formula, theory, remark, CBO (Hg0.375Cd0.625Se0.5625Te0.4375 − Hg0.125Cd0.875Te) [eV]
Hg0.125Cd0.875Te/Hg0.375Cd0.625Se0.5625Te0.4375 on CdTe(001), ML-HSE06 with spin–orbit coupling, this method failed a lab check, -0.7